Approximate values from a learned model for known or invented materials (not simulated directly)

With ML-r2SCAN+rVV10, we obtain for a neutral S vacancy in BaCa$_{2}$Be$_{9}$Te$_{15}$Pb$_{4}$S$_{7}$ [C2/m, No. 12] (in the sulfur-rich limit) an energy of formation of 3.28 eV. Calculations on NaMgBO3 [P-6] with ML-r2SCAN+rVV10 yield a m$_{e}$* of 0.52 m_e. Calculations on InAs0.9375P0.0625/AlAs0.25Sb0.75 on AlSb(001) with ML-HSE06 + spin-orbit coupling (remark: this method failed a lab check) yield a conduction band offset ΔE$_{c}$ (positive if lower in InAs$_{0.9375}$P$_{0.0625}$) of 1.20 eV. Calculations on Rh(111) on NaTaO3(120) (orthorhombic perovskite structure) with ML-r2SCAN+rVV10 (remark: this method failed a lab check) yield a work of separation W$_{sep}$ of 1.02 J/m2.